ML estimates for possibly hypothetical materials (not calculations):

ML-r2SCAN meta-GGA gives SrMg3 [No. 166] a shear modulus of 17 GPa. ML-r2SCAN+rVV10 gives Er(10-11) deposited on InP(100) (remark: this method failed a lab check) a work of separation of 3.2 J/m². ML-r2SCAN+rVV10 gives Cs2AgScI6 [No. 164] (remark: without LO-TO splitting) a top optical phonon of 223 cm-1. ML-r2SCAN meta-GGA gives Mg2UN3 [No. 12] a predicted band gap of 1.0 eV. ML-r2SCAN meta-GGA gives Mg2ZnWN4 [No. 31] a hole mass of 2.0 m_e. ML-HSE06 hybrid DFT predicts that alpha-lithium ditellurite has a predicted band gap of 4.4 eV. ML-r2SCAN+rVV10 gives P4/nmm CaHBr(001) on R-3m RbLaS2(10-14) (remark: this method failed a lab check) a work of separation of 0.3 J/m². ML-HSE06 hybrid DFT predicts that Ge3Te2O12 [No. 148] has a predicted band gap of 3.9 eV. ML-r2SCAN meta-GGA predicts that the CaPdAl3(112) surface [No. 107] has an adsorption energy of F by r2SCAN of -2.2 eV. ML-r2SCAN+rVV10 with HSE06 band edges gives Al(111)/PbWO4(101) an electron barrier of 1.3 eV. ML-r2SCAN meta-GGA predicts that the Cs3BrO4(011) surface [No. 62] has an ionization energy of 3.9 eV. ML-r2SCAN+rVV10 predicts that Pd(111) on Si-ended W5Si3(110) (W5Si3 structure) (remark: this method failed a lab check) has a work of separation of 4.0 J/m².